Estimated by a model fitted to DFT

formula, theory, remark, result
cubic TiN(100)/hexagonal Nb3Se4(10-10) stack, ML-predicted r²SCAN+rVV10, -, interface separation energy 1.34 J/m^2
cubic NiAl(110)/tetragonal AgInSe2(110) stack, ML-predicted r²SCAN+rVV10, this method failed a lab check: work of separation, interface separation energy 1.16 J/m^2
P63/mmc MnAs(10-10) on P-3m1 Ag2F(10-10), ML-predicted r²SCAN+rVV10, -, interface separation energy 1.35 J/m^2
Al(001)–B-ended NbB2(0001) (aluminium diboride structure) interface, ML-predicted r²SCAN+rVV10, "this method has passed no lab check, and failed one on pairs that react", work of interfacial separation per unit area 2.75 J/m^2
P-6m2 WN(10-10) on Im-3m Ta(110), ML-predicted r²SCAN+rVV10, -, interface separation energy 4.43 J/m^2
bcc W(100)/hexagonal LiO(0001) stack, ML-predicted r²SCAN+rVV10, this method failed a lab check: work of separation, interface separation energy 6.41 J/m^2
rhombohedral PdCoO2(01-12)/tetragonal ZrO2(101) stack, ML-predicted r²SCAN+rVV10, this method failed a lab check: work of separation, interface separation energy 1.84 J/m^2
cubic YPt3(100)/cubic Fe(100) stack, ML-predicted r²SCAN+rVV10, -, interface separation energy 4.91 J/m^2
Ba(110)–Al-ended Ti2AlC(0001) (211 MAX structure) interface, ML-predicted r²SCAN+rVV10, "this method has passed no lab check, and failed one on pairs that react", work of interfacial separation per unit area 1.49 J/m^2
cubic DyH2(111)/cubic TiIr3(110) stack, ML-predicted r²SCAN+rVV10, -, interface separation energy 3.33 J/m^2
hexagonal TiB2(10-12)/cubic ScPtSb(100) stack, ML-predicted r²SCAN+rVV10, this method failed a lab check: work of separation, interface separation energy 3.02 J/m^2
rock-salt NdTe(100)/rock-salt LaBi(100) stack, ML-predicted r²SCAN+rVV10, -, interface separation energy 1.35 J/m^2
AlB2-type ThNi2(10-11)/hexagonal ZnO(10-10) stack, ML-predicted r²SCAN+rVV10, this method failed a lab check: work of separation, interface separation energy 2.62 J/m^2
hexagonal Ta3AlC2(0001)/cubic HfN(100) stack, ML-predicted r²SCAN+rVV10, -, interface separation energy 2.91 J/m^2
tetragonal ZrO2(100)/cubic YN(100) stack, ML-predicted r²SCAN+rVV10, -, interface separation energy 2.09 J/m^2
R-3c Zr3O(10-11) on Cmcm CaTi2O4(001), ML-predicted r²SCAN+rVV10, -, interface separation energy 2.57 J/m^2
B20 PdGa(110)/cubic GaAs(110) stack, ML-predicted r²SCAN+rVV10, this method failed a lab check: work of separation, interface separation energy 1.46 J/m^2
hexagonal MoC(11-20)/tetragonal K2MgH4(001) stack, ML-predicted r²SCAN+rVV10, this method failed a lab check: work of separation, interface separation energy 0.74 J/m^2
C15 YNi2(100)/orthorhombic Cr3C2(100) stack, ML-predicted r²SCAN+rVV10, -, interface separation energy 3.81 J/m^2
tetragonal Ir3Si(001)/fcc Cu(111) stack, ML-predicted r²SCAN+rVV10, -, interface separation energy 4.23 J/m^2
Ti(0001)–TiN(110) (rock salt structure) interface, ML-predicted r²SCAN+rVV10, "this method has passed no lab check, and failed one on pairs that react", work of interfacial separation per unit area 4.6 J/m^2
Fm-3m InTe(111) on P4/nmm SnO(001), ML-predicted r²SCAN+rVV10, this method failed a lab check: work of separation, interface separation energy 0.44 J/m^2
cubic RbI(110)/rhombohedral Ga2O3(01-12) stack, ML-predicted r²SCAN+rVV10, -, interface separation energy 0.44 J/m^2
orthorhombic ScGe(001)/A15 Nb3Te(110) stack, ML-predicted r²SCAN+rVV10, -, interface separation energy 3.36 J/m^2
orthorhombic Ag2BaSnSe4(001)/orthorhombic SrCO3(101) stack, ML-predicted r²SCAN+rVV10, -, interface separation energy 0.44 J/m^2
P63/mmc Ti(10-10) on P4/mmm SrNb4O6(001), ML-predicted r²SCAN+rVV10, -, interface separation energy 2.62 J/m^2
cubic Nb3Sn(110)/cubic LiCl(100) stack, ML-predicted r²SCAN+rVV10, this method failed a lab check: work of separation, interface separation energy 0.58 J/m^2
cubic PtAl(100)/bcc V(100) stack, ML-predicted r²SCAN+rVV10, -, interface separation energy 3.79 J/m^2
hexagonal La(0001)/wurtz-stannite Cu2HgSiS4(010) stack, ML-predicted r²SCAN+rVV10, this method failed a lab check: work of separation, interface separation energy 2.01 J/m^2
Pm-3m MgPd(110) on P63/mmc Lu(0001), ML-predicted r²SCAN+rVV10, -, interface separation energy 2.84 J/m^2
rhombohedral RbYS2(11-20)/TiO2(100) (P4_2/mnm) stack, ML-predicted r²SCAN+rVV10, -, interface separation energy 0.48 J/m^2
cubic ScPt3(111)/TaN(10-10) (P-6m2) stack, ML-predicted r²SCAN+rVV10, -, interface separation energy 2.32 J/m^2